Estimated by a model fitted to DFT

| Formula | Functional | Remark | Work of separation W_sep [J m⁻²] |
|---|---|---|---|
| cubic LuS(100) on top of cubic Cu3TaS4(100) | ML-predicted r2SCAN+rVV10 | this method failed a lab check: work of separation | 1.48 |
| cubic Mg2Si(110) on top of cubic ZnAl2O4(110) | ML-predicted r2SCAN+rVV10 | - | 1.4 |
| tetragonal FePt(101) on top of orthorhombic ScAlO3(100) | ML-predicted r2SCAN+rVV10 | this method failed a lab check: work of separation | 1.4 |
| Fm-3m Al(100) on P63/mmc Be(0001) | ML-predicted r2SCAN+rVV10 | - | 2.25 |
| antifluorite Rh2P(110) on top of monoclinic Pt5Se4(001) | ML-predicted r2SCAN+rVV10 | - | 1.85 |
| monoclinic As2Te3(001) on top of rhombohedral RbHoSe2(0001) | ML-predicted r2SCAN+rVV10 | - | 0.31 |
| P-3m1 PdTe2(0001) on Fm-3m ScSb(100) | ML-predicted r2SCAN+rVV10 | - | 0.63 |
| tetragonal PdHg(101) on top of cubic Co2MnSi(211) | ML-predicted r2SCAN+rVV10 | - | 2.75 |
| rhombohedral SmSI(0001) on top of cubic NaCl(110) | ML-predicted r2SCAN+rVV10 | - | 0.19 |
| hexagonal Re(0001) on top of cubic Nb3Pt(100) | ML-predicted r2SCAN+rVV10 | - | 4.99 |
| Ca(001) on TaN(11−20) (ε-TaN structure) | ML-predicted r2SCAN+rVV10 | this method has passed no lab check, and failed one on pairs that react | 2.2 |
| P-6m2 MoC(10-10) on F-43m BAs(110) | ML-predicted r2SCAN+rVV10 | this method failed a lab check: work of separation | 2.73 |
| hexagonal WC(11-20) on top of rhombohedral RbNdSe2(0001) | ML-predicted r2SCAN+rVV10 | this method failed a lab check: work of separation | 0.43 |
| rhombohedral Bi2Se3(0001) on top of cubic BeS(111)A | ML-predicted r2SCAN+rVV10 | - | 0.26 |
| P63/mmc Nb2GaC(0001) on Fd-3m Si(100) | ML-predicted r2SCAN+rVV10 | this method failed a lab check: work of separation | 3.92 |
| hexagonal Ti(10-10) on top of hexagonal SrCuAs(10-10) | ML-predicted r2SCAN+rVV10 | this method failed a lab check: work of separation | 2.11 |
| cubic YH2(111) on top of TiSi2(021) [Cmcm] | ML-predicted r2SCAN+rVV10 | - | 1.87 |
| cubic TiW(110) [bcc (110)] on top of orthorhombic Ca3SiO(100) | ML-predicted r2SCAN+rVV10 | this method failed a lab check: work of separation | 1.46 |
| orthorhombic ZrSi(001) on top of orthorhombic BaBr2(100) | ML-predicted r2SCAN+rVV10 | this method failed a lab check: work of separation | 0.8 |
| Pnma MoO3(100) on R-3m NaErS2(10-11) | ML-predicted r2SCAN+rVV10 | - | 0.59 |
| orthorhombic V3B4(112) on top of tetragonal Ta2Ni(110) | ML-predicted r2SCAN+rVV10 | - | 5.24 |
| hexagonal MoN(10-10) on top of D03 Fe3Si(110) | ML-predicted r2SCAN+rVV10 | - | 3.83 |
| TiAl3-type NbGa3(001) on top of cubic InAs(100) | ML-predicted r2SCAN+rVV10 | this method failed a lab check: work of separation | 2.13 |
| mullite-type Bi2Al4O9(001) on top of rhombohedral NaHoS2(10-14) | ML-predicted r2SCAN+rVV10 | - | 0.59 |
| interface between Ag(001) and LiGaO2(010) (β-NaFeO2 structure) | ML-predicted r2SCAN+rVV10 | this method failed a lab check: a work of adhesion's change between two substrates | 0.89 |
| face-centered cubic Al(110) on top of tetragonal LaOF(101) | ML-predicted r2SCAN+rVV10 | this method failed a lab check: work of separation | 1.04 |
| tetragonal Hf2Ge(211) on top of orthorhombic ScSi(010) | ML-predicted r2SCAN+rVV10 | - | 2.8 |
| P-31m Ta2N(0001) on Im-3m Nb(110) | ML-predicted r2SCAN+rVV10 | - | 5.35 |
| tetragonal BaNb7O9(001) on top of CrB-type TaB(010) | ML-predicted r2SCAN+rVV10 | - | 2.26 |
| trigonal Sb2Te(0001) on top of rock-salt ThGe(100) | ML-predicted r2SCAN+rVV10 | - | 0.82 |
| Pt3Sn(111) on LaScO3(001) (orthorhombic perovskite structure) | ML-predicted r2SCAN+rVV10 | this method failed a lab check: a work of adhesion's change between two substrates | 1.26 |
| cubic RbBr(100) on top of trigonal GeO2(10-11) | ML-predicted r2SCAN+rVV10 | - | 0.3 |